Estimates, from a fitted model

For each compound: ML-estimated electron affinity [eV]; ML-estimated ε_∞
F: 4.4, 2.2
AgPS$_4$Tl$_2$: 3.3, 6.7
Ga2SnH5CCl3: 2.7, 3.5
H8AlC2O2IN4: 2.2, 2.7
BaTl$_2$GeSe$_4$: 3.9, 7.2
BaHf$_2$TeS$_7$: 3.7, 6.1
KSr$_2$SnS$_4$Cl: 2.8, 4.2
Be$_3$C$_2$ (Ia-3): 2.1, 6.7
AlBi2Se2Cl4F: 4.4, 5.5
NdTi$_2$Br$_2$N$_3$: 4.2, 6.7
CH5N2O3W (Amm2): 3.5, 3.0
FeC$_3$NS$_2$Br$_{4.75}$Cl$_{0.25}$: 3.9, 3.9
S0.8O0.2: 3.5, 4.3
Sr2AlTeH6Br3: 2.1, 3.6
MgAg$_3$Sb$_3$TeS$_6$: 4.1, 10
BaCr$_2$GeCu$_3$Te$_8$: 4.4, 13